Surrogate-model predictions

D03 Fe3Si (100) with a D022 NbGa3 (101) overlayer by ML-r2SCAN+rVV10 -> work of separation 3.8 J/m^2
tetragonal CuGaTe2 (110) with a TaN (10-10) [P-6m2] overlayer by ML-r2SCAN+rVV10 (remark: this method failed a lab check: work of separation) -> work of separation 0.5 J/m^2
rhombohedral MgTiO3 (0001) with a cubic FeNi3 (110) overlayer by ML-r2SCAN+rVV10 (remark: this method failed a lab check: work of separation) -> work of separation 1.6 J/m^2
rhombohedral RbLaSe2 (0001) with a tetragonal Bi2O2Se (103) overlayer by ML-r2SCAN+rVV10 -> work of separation 0.2 J/m^2
Fd-3m Ge(110) on P-4m2 AlInAs2(100) [zincblende (110)] by ML-r2SCAN+rVV10 -> work of separation 2 J/m^2
hexagonal WSe2 (0001) with an orthorhombic Ta3N5 (110) overlayer by ML-r2SCAN+rVV10 -> work of separation 0.5 J/m^2
orthorhombic BaPdS2 (110) with a hexagonal MoS2 (0001) overlayer by ML-r2SCAN+rVV10 -> work of separation 0.4 J/m^2
rhombohedral Bi2Te3 (0001) with a tetragonal WSi2 (101) overlayer by ML-r2SCAN+rVV10 (remark: this method failed a lab check: work of separation) -> work of separation 0.5 J/m^2
cubic Cs2GeF6 (110) with an orthorhombic LaYO3 (001) overlayer by ML-r2SCAN+rVV10 -> work of separation 0.6 J/m^2
cubic CoAl (110) with a trigonal Ni2In3 (10-10) overlayer by ML-r2SCAN+rVV10 -> work of separation 2.7 J/m^2
orthorhombic LaYO3 (001) with a TaN (10-10) [P-6m2] overlayer by ML-r2SCAN+rVV10 (remark: this method failed a lab check: work of separation) -> work of separation 1.6 J/m^2
cubic Ca (110) with a cubic YPt3 (110) overlayer by ML-r2SCAN+rVV10 -> work of separation 4.1 J/m^2
Pm-3m Pd3Sn(100) on Cmcm CaAg(001) by ML-r2SCAN+rVV10 -> work of separation 2.9 J/m^2
P6/mmm YbSi2(10-11) on Fm-3m Pt(110) by ML-r2SCAN+rVV10 -> work of separation 4.7 J/m^2
chalcopyrite MgGeP2 (110) with an orthorhombic PtSi (101) overlayer by ML-r2SCAN+rVV10 (remark: this method failed a lab check: work of separation) -> work of separation 1.8 J/m^2
P4/mmm TaRu(101) on P-3m1 MgCl2(0001) by ML-r2SCAN+rVV10 (remark: this method failed a lab check: work of separation) -> work of separation 0.3 J/m^2